crystal & space group & system & theory & remark & result \\
\hline
ZnHgTe2 & I-42d & interstitial Hg & ML-r2SCAN+rVV10 with HSE06 band edges & further charges may be stable & transition level above valence band (+1/0) 0.88 eV \\
La$_3$Ge$_2$ & P4/mbm, No. 127 & migration of the La vacancy, path: the easiest & ML-r2SCAN on a learned potential's paths & - & migration barrier 0.79 eV \\
InAs/In0.5625Ga0.4375As on InAs(110) & - & - & ML-HSE06+SOC & this method failed a lab check & hole barrier from the first layer into the second -0.11 eV \\
monolayer ZrNCl on NiSi2(111) & - & - & ML-r2SCAN+rVV10 with HSE06 band edges & this method failed a lab check & electron barrier 0.25 eV \\